Surrogate-model predictions

When a pair made of titanium on the aluminum site and the sodium interstitial in sapphire (alumina) is calculated with ML-predicted HSE06, the E_bind (Ti_Al^- + Na_i^- -> (Ti_Al-Na_i)^2-, energy released on pairing) is 0.64 eV.
When S on C's site next to Sb on Si's site in 4H-SiC [P63mc] is calculated with ML-predicted HSE06, the E_bind (neutral defects, energy released on pairing) is 0.65 eV.
We ran estimated HSE06 on a pair made of calcium on the gallium site and tungsten on the indium site in monoclinic IGZO [P2/m] (modeled as an ordered alloy) and found that its E_bind (Ca_Ga^- + W_In^3+ -> (Ca_Ga-W_In)^2+, energy released on pairing) is 1.06 eV.
We ran ML-HSE06 on a pair made of iodine on the oxygen site and zirconium on the germanium site in α-quartz germanium dioxide and found that its E_bind (I_O^2+ + Zr_Ge^+ + h⁺ -> (I_O-Zr_Ge)^4+, energy released on pairing) is 1.13 eV.
We ran ML-predicted HSE06 on Mn on Ce's site next to Ni on Ce's site in ceria (CeO2) [Fm-3m] and found that its E_bind (Mn_Ce^0 + Ni_Ce^0 -> (Mn_Ce-Ni_Ce)^0, energy released on pairing) is 0.49 eV.
When a pair made of nitrogen on the oxygen site and phosphorus on the oxygen site in baddeleyite-type hafnium oxide is calculated with surrogate HSE06, the E_bind (Fermi level at the conduction band minimum, energy released on pairing) is -0.17 eV.
We ran ML-predicted HSE06 on a pair made of cadmium on the gallium site and tungsten on the gallium site in gallium nitride and found that its E_bind (Cd_Ga^- + W_Ga^2+ -> (Cd_Ga-W_Ga)^+, energy released on pairing) is 1.09 eV.
We ran estimated HSE06 on a pair made of the iron interstitial and the nickel interstitial in anatase titanium dioxide [I41/amd] and found that its E_bind (neutral defects, energy released on pairing) is 0.13 eV.
When Al on Hf's site next to interstitial Na in HfSiO4 [I41/amd] is calculated with ML-HSE06, the E_bind (Fermi level at the conduction band minimum, energy released on pairing) is -0.09 eV.
When interstitial N next to interstitial Na in diamond cubic Si [Fd-3m] is calculated with ML-estimated HSE06, the E_bind (N_i^+ + Na_i^+ -> (N_i-Na_i)^2+, energy released on pairing) is 0.16 eV.
We ran estimated HSE06 on a pair made of magnesium on the tungsten site and tin on the tungsten site in 2H-tungsten disulfide and found that its E_bind (neutral defects, energy released on pairing) is 0.66 eV.
We ran ML-predicted HSE06 on a pair made of niobium on the gallium site and yttrium on the gallium site in monoclinic gallium oxide and found that its E_bind (Fermi level in the middle of the gap, energy released on pairing) is 0.15 eV.